Estimates, from a fitted model

For each compound: ML-estimated elastic constant C44 [GPa]; ML-estimated formation enthalpy [eV/atom]; ML-estimated melting temperature [K]; ML-estimated Debye temperature [K]; ML-estimated highest phonon frequency ω_max [meV]
Ga$_{2}$Ge$_{3}$O$_{12}$Zn$_{3}$: 72, -2.04, 1666, 517, 105
Cd$_{2}$Si: 33.2, 0.02, 854, 273, 25.7
KBr0.7F0.3: 7.0, -2.26, 975, 201, 21.8
NbPd$_{2}$: 119, -0.37, 1915, 352, 27.1
Zr(SeO$_{4}$)$_{2}$: 44.1, -1.56, 1022, 379, 123
Mg$_{2}$FeAl$_{4}$Ge$_{2}$ [I4/mmm]: 40.9, -0.23, 1075, 399, 47.2
CsMn$_{1.47}$Ti$_{0.53}$O$_{4}$: 29.0, -2.37, 1594, 350, 94.7
GdPd$_{2}$ClO$_{5}$: 37.5, -1.37, 1278, 274, 109